We used a machine-learned model to estimate what the named method would give for every value below; these are not calculations or measurements. Some random noise has been added.

The surrogate r2SCAN data give the relaxed adhesion energy (work per area to split the interface, minimized over which surface keeps the impurity) for Au(001)/Ta2B(101) (CuAl2 structure) with 3.1e14 Al atoms per square centimetre between film and substrate (remark: not checked against measurements) as 3.0 J/m².
We consider the TiN(001)/Ru-ended caesium chloride-type RuSi(111) stack with Cr at 0.33 monolayer coverage between the layers (remark: not checked against measurements), for which the surrogate r2SCAN relaxed separation work (lower of the values for leaving the impurity on the film or on the substrate) is 2.6 J/m².
The work of separation (relaxed separated slabs minus the joined interface, per unit area, with the impurity on its preferred side) obtained with surrogate r2SCAN for Ga(010) deposited over 2/3 ML of O on NaF(001) (rock salt structure) (remark: not checked against measurements) is 0.4 J/m².
This section concerns a film of Sc(0001) on spinel-type MgAl2O4(001) with 1.3e15 atoms/cm² of H at the interface (remark: this method failed a lab check: a work of adhesion's change between two substrates), whose work of separation (relaxed separated slabs minus the joined interface, per unit area, with the impurity on its preferred side) in surrogate r2SCAN+rVV10 is about 1.09 J/m2.
Within surrogate r2SCAN+rVV10, the work of adhesion (energy per area to part the interface into relaxed surfaces, leaving the impurity where the energy is lower) for the interface between Pb(001) and WO2(111) (tugarinovite structure) containing an amount of Mn equivalent to 1.44 ML (remark: this method has passed no lab check, and failed one on pairs that react) comes to 2.02 J/m2.
In surrogate r2SCAN, the film-substrate work of separation (including relaxation, with the impurity remaining on the surface where it is more stable) associated with the Cu(111)/Nb-ended NbB2(0001) (aluminium diboride structure) interface with Cr at a dose of 4.0e14 cm^-2 (remark: not checked against measurements) is 3.0 J/m².
For TiN(001)/ζ-Fe2N-type Mo2C(111) with 1.1e15 C atoms per square centimetre between film and substrate (remark: this method has passed no lab check, and failed one on pairs that react), the relaxed work of separation (cost per unit area of detaching the film, with the impurity on the more favourable face) expected from surrogate r2SCAN+rVV10 is about 1.6 J/m².
[surrogate r2SCAN+rVV10] The interfacial work of separation (both surfaces relaxed, impurity retained by the one that binds it more strongly) for a layer of Mg(0001) on a substrate of rock salt-type MgO(001) with S at 6.2 atoms per nm² sandwiched between them (remark: this method failed a lab check: a work of adhesion's change between two substrates) is 0.5 J/m².
